Surrogate-model predictions

- quartz-type GeO2, Mo_Ge-Ti_Ge pair: ML-HSE06 charge-conserving binding energy for Mo_Ge(+2) + Ti_Ge(0) → Mo_Ge–Ti_Ge(+2) 0.22 eV
- zinc-blende InP, Fe_i-Ni_i complex: ML-estimated HSE06 binding energy (positive if they attract) (between neutral defects) 0.27 eV
- α-Al2O3, Be on Al's site next to Mn on Al's site: ML-HSE06 binding energy (positive if they attract) (Be_Al(-1) + Mn_Al(-2) → Be_Al–Mn_Al(-3)) -0.67 eV
- diamond, As-on-C substitution next to one Sc atom in place of a host C atom: ML-estimated HSE06 neutral-state association energy 3.84 eV